glassy ZrO₂–SiO₂–Nb₂O₅–TiO₂ (56.8 mol% ZrO₂, 33.7 mol% SiO₂, 5.3 mol% Nb₂O₅, 4.2 mol% TiO₂) was studied in ML-r²SCAN with HSE06's shift (remark: a learned potential made the glass; this method failed a lab check), where its refractive index (633 nm) equals 1.968.